According to ML-r2SCAN meta-GGA, the (101̄) Ga₄MoO₈ surface (space group C2/m) (from the bulk band edges) has an ionization energy of 6.09 eV.
At the ML-r2SCAN+rVV10 with HSE06 band edges level, an orthorhombic PdSe₂(001)/rhombohedral RbTmS₂(0001) heterostructure (remark: 4f levels left out) shows a valence offset (film less substrate) of -0.20 eV.
At the ML-r2SCAN+rVV10 level, the (0001) La₄In₂S₉ surface (space group P3̄c1) (from the bulk band edges) shows an ionization energy of 6.19 eV.
At the ML-r2SCAN meta-GGA level, La₄TiNbO₂ (space group Cmcm) shows an energy of formation of -1.43 eV/atom.